According to ML-r2SCAN+rVV10, P4132 Ta3Al2C(100) on Pa-3 SrN2O6(100) (remark: this method failed a lab check) has an ideal work of separation (W$_{sep}$) of 3.69 J/m².
At the ML-r2SCAN+rVV10 level, Cc Ga2S3(010) on Pnnm RuAs2(010) (remark: this method failed a lab check) shows an ideal work of separation (W$_{sep}$) of 0.74 J/m².
According to ML-r2SCAN+rVV10, Ima2 Ca$_{2}$Al$_{2}$O$_{5}$(110) deposited on C2/m In$_{2}$Si$_{2}$O$_{7}$(010) (remark: this method failed a lab check) has an ideal work of separation (W$_{sep}$) of 2.28 J/m².
According to ML-r2SCAN+rVV10, Fd$\bar{3}$m ZnGa$_{2}$O$_{4}$(110) deposited on Fm$\bar{3}$m RbF(100) (remark: this method failed a lab check) has an ideal work of separation (W$_{sep}$) of 0.60 J/m².